Output of a DFT surrogate for materials that may not exist.

compound & functional & remark & ΔV$_{th}$ [V] \\
\hline
amorphous SiO$_2$–HfO$_2$ dielectric stack incorporating a layer of Li–Sn–O with cation fractions of 75% Li and 25% Sn & ML-r²SCAN & a learned potential made the glass; this method failed a lab check; the HfO2 is largely crystalline & -0.705 \\